Throughout this document, values are a machine-learned model's estimates of what the named functional would produce, not calculations or measurements. Some random noise has been added.

The estimated r2SCAN+rVV10 data give the relaxed work of adhesion for the Pb (111)/B-terminated VB2 (0001) (aluminium diboride structure) junction incorporating 8.6 atoms of B per square nanometre (remark: this method has passed no lab check, and failed one on pairs that react) as 1.28 J/m2.
Estimated hybrid DFT (HSE06) pairing energy (isolated neutral defects minus neutral pair, positive if bound) for Ni at a site normally held by Te directly beside C substituting for Te in MoTe2 monolayer: 1.0 eV.
For diamond cubic Si (Fd-3m) containing the Ag_i defect attached to a vacancy with two Ga on neighbouring lattice sites, estimated hybrid DFT (HSE06) gives the attachment energy (one extra neutral interstitial joining a neutral cluster, positive if bound) as 3.72 eV.
The estimated hybrid DFT (HSE06) number for the pairing energy for neutral defects (> 0 is attractive) of Zn at the Y position complexed with vanadium at an interstitial site in C-type Y2O3 is 5.4 eV.
